Every entry in this file is a machine-learned estimate of what the listed functional would return, not a calculated or measured result. Some random noise has been added.

If you need the binding energy (separated minus paired, all defects neutral) for the 1NN complex of a substitutional Cd atom with Mg substituting for Si in silicon, ML-predicted HSE06 gives 1.3 eV.
Turning to Sb occupying one As site immediately neighbouring the V_As defect in zinc-blende AlAs, the ML-predicted HSE06 binding energy (neutral pair relative to its separate neutral parts, positive if bound) amounts to 0.78 eV.
This section concerns the P-on-O substitution and interstitial Mo in adjacent positions in the Y2O3 lattice, whose defect-pair binding energy (all species neutral, positive for attraction) in ML-predicted HSE06 is 4.43 eV.
If you need the segregation energy per dopant atom for the HfSn/Si(001) heterointerface hosting the W interstitial (remark: an idealized interface), ML-predicted r2SCAN gives about -2.8 eV.
